{"formula": "Ge5Si11", "sg": "Cm", "case": "Ga_Ge center", "xc": "ML-r2SCAN with HSE06 band edges", "remark": "further charges may be stable", "(0/-1) level relative to the valence band maximum [eV]": 0.02}
{"formula": "amorphous lead titanium oxide (Ti/(Pb+Ti) = 0.48)", "xc": "ML-r2SCAN+rVV10", "remark": "a learned potential made the glass", "E_form [eV atom⁻¹]": -2.46}
{"formula": "KTaxSb1−xO3 (x = 0.5)/LaAlO3, coherently strained to (001)-oriented GdScO3", "xc": "an ML model of a dielectric-dependent hybrid + spin-orbit coupling", "remark": "this method failed a lab check", "electron barrier from KTa0.5Sb0.5O3 into LaAlO3 [eV]": 0.71}
{"formula": "Ca4Nb2O9", "sg": "P21/c", "case": "interstitial H", "xc": "ML-DD-RSH-CAM", "remark": "further charges may be stable", "(0/-1) level relative to the valence band maximum [eV]": 5.61}
{"formula": "Na2Nb4O6·2H2O", "sg": "C2", "xc": "ML-DFT-r2SCAN", "remark": "without LO-TO splitting", "highest optical phonon frequency at Γ [1/cm]": 2493}
{"formula": "Cs2PbCe2Se6", "sg": "C2/m", "case": "(31-1) surface, from the bulk band edges", "xc": "ML-DFT-HSE06", "ionisation energy [eV]": 5.19}
{"formula": "amorphous S-Ge-Sb (12 at.% Ge and 7 at.% Sb, balance S)", "xc": "ML-r2SCAN+D3", "remark": "a learned potential made the glass", "E_form [eV atom⁻¹]": -0.08}
{"formula": "ScPdGe", "sg": "Pnma", "case": "(100) face", "xc": "ML-DFT-r2SCAN", "work function φ [eV]": 2.82}
{"formula": "Nd2Mo2O7", "sg": "I41/a", "xc": "ML-r2SCAN+U", "incompressibility [GPa]": 190}
{"formula": "amorphous AlZrON (39.7 at.% Al, 4.9 at.% Zr, 27.7 at.% O and 27.7 at.% N)", "xc": "ML-r2SCAN with HSE06's shift", "remark": "a learned potential made the glass; this method failed a lab check", "predicted optical band gap (Tauc) [eV]": 3.94}
{"formula": "amorphous Te-Al-As (18 at.% Al and 9 at.% As, balance Te)", "xc": "ML-r2SCAN+D3", "remark": "a learned potential made the glass", "E_form [eV atom⁻¹]": -0.08}
{"formula": "InGaO3", "sg": "P63/mmc", "case": "(10-10) face", "xc": "ML-RPBE", "DFT-RPBE adsorption energy E_ads of H [eV]": -0.32}
{"formula": "Ga3AlAs4", "sg": "P-43m", "case": "v_As center", "xc": "ML-r2SCAN with HSE06 band edges", "remark": "further charges may be stable", "(+1/0) level relative to the valence band maximum [eV]": 0.85}
{"formula": "Dy6Sc18In2Ge3Se19", "sg": "Cm", "xc": "ML-DFT-r2SCAN", "incompressibility [GPa]": 77}
{"formula": "bilayer NbF4", "xc": "ML-r2SCAN+rVV10", "remark": "this method failed a lab check", "work of adhesion [J m-2]": 0.428}
{"formula": "amorphous tellurium germanium lanthanum aluminum oxide (Ge/(Te+Ge+La+Al) = 0.19, La/(Te+Ge+La+Al) = 0.06, Al/(Te+Ge+La+Al) = 0.04)", "xc": "ML-r2SCAN+rVV10", "remark": "a learned potential made the glass", "E_form [eV atom⁻¹]": -1.43}
{"formula": "amorphous In66Al34 oxynitride with 27% N", "xc": "ML-r2SCAN+rVV10", "remark": "a learned potential made the glass", "mass density [g/cm³]": 5.80}
{"formula": "Ti2GaC(0001) on a Na2PtO2(010) substrate", "xc": "ML-r2SCAN+rVV10 with HSE06 band edges", "remark": "this method failed a lab check", "electron Schottky barrier [eV]": 1.32}
{"formula": "I-4 Ni3P(110) on I-42d CuAlTe2(001)", "xc": "ML-r2SCAN+rVV10", "remark": "this method failed a lab check", "interfacial work of separation [J m-2]": 1.28}
{"formula": "film of Be3W on amorphous HfO2", "xc": "ML-DFT-r2SCAN", "remark": "a learned potential made the glass; this method failed a lab check", "EWF [eV]": 3.66}
{"formula": "PbBi22TcZn8Se24", "sg": "P1", "xc": "ML-r2SCAN+rVV10", "ΔHf [eV atom⁻¹]": -0.35}
{"formula": "magnesium indium oxide", "sg": "Pnma", "case": "v_O center", "xc": "ML-DD-RSH-CAM", "remark": "further charges may be stable", "(+1/0) level relative to the valence band maximum [eV]": 3.79}
{"formula": "Ag(001) on TaSi2(0001) (C40 structure)", "xc": "ML-r2SCAN+rVV10", "remark": "this method failed a lab check", "interfacial work of separation [J m-2]": 2.32}
{"formula": "a-SiO2/(Sm,Zr)Ox/a-HfO2 (Sm:Zr = 75:25 in the interlayer)", "xc": "ML-DFT-r2SCAN", "remark": "a learned potential made the glass; this method failed a lab check; the HfO2 is largely crystalline", "threshold voltage shift [V]": -0.396}